# Machine-learning estimates for known or invented materials

formula	symmetry	method	VB spin-splitting coefficient α [eV Å]
CdGeAsP	Cc	ML-r2SCAN + spin-orbit coupling	0.4305
RhSbO4	P21/c	ML-r2SCAN + spin-orbit coupling	0.0000
MgYRbS$_3$	Cmcm	ML-r2SCAN + spin-orbit coupling	0.0000
SrGeO$_2$S	Cmcm	ML-r2SCAN + spin-orbit coupling	0.0000
La4Be3Al2C6	Pna21	ML-r2SCAN + spin-orbit coupling	0.0629
LiNa$_3$I$_4$Cl$_8$	R3m	ML-r2SCAN + spin-orbit coupling	0.0908
ThBaAs$_2$	R-3m	ML-r2SCAN + spin-orbit coupling	0.0000
ScKO$_2$	Pbca	ML-r2SCAN + spin-orbit coupling	0.0000
La2LiGaTe5	Pbam	ML-r2SCAN + spin-orbit coupling	0.0000
Mg$_3$Au$_2$I$_8$	C2/m	ML-r2SCAN + spin-orbit coupling	0.0000
ScBa$_3$P$_3$	P2$_1$/c	ML-r2SCAN + spin-orbit coupling	0.0000
AgK$_5$O$_2$Se	Pc	ML-r2SCAN + spin-orbit coupling	0.0795
SbOF	Pnma	ML-r2SCAN + spin-orbit coupling	0.0000
Cs2TiO2S	P-1	ML-r2SCAN + spin-orbit coupling	0.0000
Cu$_2$Sc$_4$K$_3$O$_{10}$	P1	ML-r2SCAN + spin-orbit coupling	0.0805
Mo$_2$MgS$_4$	Pnnm	ML-r2SCAN + spin-orbit coupling	0.0000
Al$_2$GeTeO$_6$	P-31c	ML-r2SCAN + spin-orbit coupling	0.0000
Li4CuAgSb2	I-42d	ML-r2SCAN + spin-orbit coupling	0.1378
AuNiF$_5$	P-1	ML-r2SCAN + spin-orbit coupling	0.0000
ZrSeTeBr$_2$	P-1	ML-r2SCAN + spin-orbit coupling	0.0000
AgPO3	P-1	ML-r2SCAN + spin-orbit coupling	0.0000
TaRbSe$_3$	Pnma	ML-r2SCAN + spin-orbit coupling	0.0000
LiKRbCl$_3$	C2	ML-r2SCAN + spin-orbit coupling	0.0787
In$_4$Rb$_{16}$Se$_7$S$_7$	P2$_1$/c	ML-r2SCAN + spin-orbit coupling	0.0000
TiLi$_2$Cs$_2$Se$_4$	P4$_2$/mcm	ML-r2SCAN + spin-orbit coupling	0.0000
AgKGeS$_2$	C2/m	ML-r2SCAN + spin-orbit coupling	0.0000
Al$_2$Sr$_5$SiGeN$_8$	P3	ML-r2SCAN + spin-orbit coupling	0.0715
C32H34Cl4S6Al2	P-1	ML-r2SCAN + spin-orbit coupling	0.0000
YH$_2$Cl$_3$	P6$_3$/mmc	ML-r2SCAN + spin-orbit coupling	0.0000
Te$_2$As$_2$Se$_5$	P-3m1	ML-r2SCAN + spin-orbit coupling	0.0000
Na5CoH8	P63cm	ML-r2SCAN + spin-orbit coupling	0.0264
AgNa$_5$S$_3$	C2/c	ML-r2SCAN + spin-orbit coupling	0.0000